Estimates for ideal, clean interfaces

With estimated r2SCAN+rVV10, we obtain for Ni(111) bonded to Ti-terminated 211 MAX-structured Ti₂AlN(0001) (remark: this method has passed no lab check, and failed one on pairs that react) a work of separation of 5.64 J/m².

Calculations on Hf(0001) on top of Nb₅Se₄(110) with estimated r2SCAN+rVV10 yield a work of separation of 2.56 J/m².

With estimated r2SCAN+rVV10, we obtain for Ni₃Si(110) on top of CuAu₃(111) a work of separation of 3.37 J/m².

With estimated r2SCAN+rVV10, we obtain for Pm-3m TiIr3(100) on R-3m B6O(10-11) (remark: this method failed a lab check: work of separation) a work of separation of 4.11 J/m².

With estimated r2SCAN+rVV10, we obtain for Si₂N₂O(110) on top of rhombohedral Ga₂O₃(10-11) a work of separation of 2.35 J/m².

With estimated r2SCAN+rVV10, we obtain for Pm-3m YPd3(100) on P21/m MoTe2(001) a work of separation of 1.56 J/m².

Calculations on TiN(100) on top of BaBiO₃(010) with estimated r2SCAN+rVV10 (remark: this method failed a lab check: work of separation) yield a work of separation of 2.9 J/m².

Calculations on NbRh₃(100) on top of BaWO₄(001) with estimated r2SCAN+rVV10 (remark: this method failed a lab check: work of separation) yield a work of separation of 1.69 J/m².

With estimated r2SCAN+rVV10, we obtain for YCu₅(11-21) on top of LaSn₃(110) a work of separation of 2.23 J/m².

Calculations on P4/mmm FePt(101) on R-3m B13C2(01-15) with estimated r2SCAN+rVV10 yield a work of separation of 3.53 J/m².

Calculations on TaIr₃(100) on top of BiSe₂(100) with estimated r2SCAN+rVV10 (remark: this method failed a lab check: work of separation) yield a work of separation of 3.21 J/m².

Calculations on Zr₃AlN(021) on top of TaRu(110) with estimated r2SCAN+rVV10 yield a work of separation of 4.43 J/m².

Calculations on Ir₂P(110) on top of TaMoN(001) with estimated r2SCAN+rVV10 yield a work of separation of 2.19 J/m².

Calculations on Fe(110) bonded to niobium monoxide-structured NbO(110) with estimated r2SCAN+rVV10 (remark: this method has passed no lab check, and failed one on pairs that react) yield a work of separation of 3.51 J/m².

With estimated r2SCAN+rVV10, we obtain for R-3m Sr3V2O8(01-12) on R-3m Sr3P2O8(01-12) a work of separation of 1.99 J/m².

Calculations on Zr₅Si₃(10-10) on top of Ca₃WO₆(10-1) with estimated r2SCAN+rVV10 (remark: this method failed a lab check: work of separation) yield a work of separation of 2.4 J/m².

Calculations on Ce(001) bonded to rhombohedral oxyfluoride-structured YOF(0001) with estimated r2SCAN+rVV10 (remark: this method failed a lab check: a work of adhesion's change between two substrates) yield a work of separation of 0.77 J/m².

With estimated r2SCAN+rVV10, we obtain for V₂AlC(0001) on top of Cr(110) a work of separation of 4.82 J/m².

With estimated r2SCAN+rVV10, we obtain for IrGe₄(0001) on top of NiSb(10-10) a work of separation of 1.66 J/m².

Calculations on I4/mcm Ni2B(211) on Fm-3m Ac(100) with estimated r2SCAN+rVV10 yield a work of separation of 3.17 J/m².

With estimated r2SCAN+rVV10, we obtain for P63/mmc Nb2AlC(0001) on Fm-3m GdSb(100) a work of separation of 3.07 J/m².

With estimated r2SCAN+rVV10, we obtain for TaS₂(0001) on top of VNi₃(001) a work of separation of 2.48 J/m².

Calculations on Ta₅B₆(010) on top of RuSb₂(101) with estimated r2SCAN+rVV10 (remark: this method failed a lab check: work of separation) yield a work of separation of 2.83 J/m².

Calculations on Bi(01-15) on top of Ni₃Sn₄(20-1) with estimated r2SCAN+rVV10 yield a work of separation of 1.21 J/m².